Predictions of a model fitted to DFT for possibly hypothetical materials (not simulated directly)

Within ML-r2SCAN, AlHg₂LiSe₄ (I4̄2m) is found to have an Eg (r2SCAN, no SOC) of 1.09 eV. Within ML-r2SCAN, BeLi₂SiS₄ (Pc) is found to have an Eg (r2SCAN, no SOC) of 3.90 eV. PdHg₂Tl₂Br₈ (C2/m) was studied in ML-r2SCAN, where its Eg (r2SCAN, no SOC) equals 1.52 eV. Al₂In₃Tl₃S₈ (Cc) was studied in ML-r2SCAN, where its Eg (r2SCAN, no SOC) equals 1.86 eV. Within ML-r2SCAN, InKH₄ (Pnma) is found to have an Eg (r2SCAN, no SOC) of 4.90 eV. In₃Ca₃Br₈F₇ (P2₁/m) was studied in ML-r2SCAN, where its Eg (r2SCAN, no SOC) equals 2.70 eV. Within ML-r2SCAN, K₂SbInI₄ (P1̄) is found to have an Eg (r2SCAN, no SOC) of 1.10 eV. Within ML-r2SCAN, Rb₂B₁₂Br₁₂ (C2/c) is found to have an Eg (r2SCAN, no SOC) of 3.08 eV. lithium hexafluoroarsenate (LiAsF₆) (R3̄) was studied in ML-r2SCAN, where its Eg (r2SCAN, no SOC) equals 6.82 eV. Within ML-r2SCAN, W₂K₃Na₃O₆F₆ (R3̄) is found to have an Eg (r2SCAN, no SOC) of 4.91 eV. ZnMg₂BaTe₄ (Cmcm) was studied in ML-r2SCAN, where its Eg (r2SCAN, no SOC) equals 1.42 eV. Ag2HgSiTeS3 (R3) was studied in ML-r2SCAN, where its Eg (r2SCAN, no SOC) equals 0.77 eV.